Surrogate-model predictions for known or invented materials (not first-principles results)

Task: estimate the ML-HSE06 + spin-orbit coupling result for the InAs–MgSTe (Te content 50%) heterointerface grown on InAs(001) (remark: this method failed a lab check).
Answer: hole barrier from the first layer into the second 0.94 eV

Q: What does ML-HSE06 + spin-orbit coupling give for the AlAs–InGaP (In content 62.5%) heterointerface grown on GaSb(001) (remark: this method failed a lab check)?
A: The hole barrier from the first layer into the second is -0.10 eV.

Task: estimate the ML-HSE06 + spin-orbit coupling result for the GeSn (Sn content 6.25%)–SiGe (Ge content 84.375%) heterointerface grown on Si(001) (remark: this method failed a lab check).
Answer: hole barrier from the first layer into the second 0.31 eV

Q: What does ML-HSE06 + spin-orbit coupling give for the In0.25Ga0.75As0.1875Sb0.8125–In0.1875Al0.8125As0.75Sb0.25 heterointerface grown on GaSb(001) (remark: this method failed a lab check)?
A: The hole barrier from the first layer into the second is 0.55 eV.

Task: estimate the ML-HSE06 + spin-orbit coupling result for GaAs/Al0.625Ga0.375As0.8125P0.1875 on GaAs(110) (remark: this method failed a lab check).
Answer: hole barrier from the first layer into the second 0.43 eV

Task: estimate the ML-HSE06 + spin-orbit coupling result for the InAlSb (In content 25%)–InGaAs (In content 37.5%) heterointerface grown on InAs(001) (remark: this method failed a lab check).
Answer: hole barrier from the first layer into the second 0.19 eV

Q: What does ML-HSE06 + spin-orbit coupling give for the Al0.625Ga0.375As0.8125P0.1875–GaAs heterointerface grown on GaAs(001) (remark: this method failed a lab check)?
A: The hole barrier from the first layer into the second is -0.43 eV.

Task: estimate the ML-HSE06 + spin-orbit coupling result for Ge0.875Sn0.125/Si0.09375Ge0.90625 on Si0.75Ge0.25(001) (remark: this method failed a lab check).
Answer: hole barrier from the first layer into the second 0.36 eV

Task: estimate the ML-HSE06 + spin-orbit coupling result for In0.3125Ga0.6875As0.5625Sb0.4375/In0.1875Al0.3125Ga0.5As on GaAs(001) (remark: this method failed a lab check).
Answer: hole barrier from the first layer into the second 0.83 eV

Task: estimate the ML-HSE06 + spin-orbit coupling result for the Ge–InGaP (In content 87.5%) heterointerface grown on GaAs(001) (remark: this method failed a lab check).
Answer: hole barrier from the first layer into the second 0.84 eV

Task: estimate the ML-HSE06 + spin-orbit coupling result for the In0.5Al0.5As0.3125P0.6875–Ge heterointerface grown on Si0.40625Ge0.59375(001) (remark: this method failed a lab check).
Answer: hole barrier from the first layer into the second -1.07 eV

Q: What does ML-HSE06 + spin-orbit coupling give for the ZnSe–InGaP (In content 93.75%) heterointerface grown on GaAs(001) (remark: this method failed a lab check)?
A: The hole barrier from the first layer into the second is -0.55 eV.